potassium silver gallium sulfide K2AgGaS4 in I-42m, tetragonal | ML-r²SCAN | shear modulus μ 13.7 GPa
VW7 intermetallic in R-3m, rhombohedral | ML-r²SCAN | bulk modulus B0 304 GPa
calcium copper zinc arsenide Ca3Cu2Zn2As4 in P-3m1, trigonal, Gd_Ca defect | ML-HSE06 (remark: further charges may be stable; 4f levels left out) | transition level ε(1+/0) measured from the VBM 0.56 eV
amorphous Al63B19Mg11Ta7 oxide | ML-r²SCAN+rVV10 (remark: a learned potential made the glass) | per-atom formation energy -3.05 eV/atom
melt-quenched amorphous As-S-Sb-Zn (25 at.% S, 16 at.% Sb and 12 at.% Zn, balance As) | ML-r²SCAN+rVV10 (remark: a learned potential made the glass) | density 4.63 g/cm3
strontium calcium yttrium telluride Sr2CaYTe4 in P2/m, monoclinic | ML-r²SCAN+rVV10 | formation enthalpy -1.86 eV/atom
Ti2Al6Zn5Ir9 intermetallic in P-3m1, trigonal, (10-11)-oriented surface | ML-r²SCAN | surface energy σ 2.02 J/m²
film of TaO2(100) [P4_2/mnm] on MgO2H2(0001) [P-3m1], fit 2 | ML-r²SCAN+rVV10 (remark: this method failed a lab check) | work per unit area to separate the interface into two free surfaces 0.27 J/m²